Learned estimates of DFT results for real and hypothetical materials (not simulated directly):

trigonal CoPd3Cu2 (P-3m1) / ML-DFT-r2SCAN / predicted electronic band gap: 0.00 eV
hexagonal Ti (P6_3/mmc), isolated Mn impurity / ML-DFT-r2SCAN / solution energy relative to the elemental solute: 0.12 eV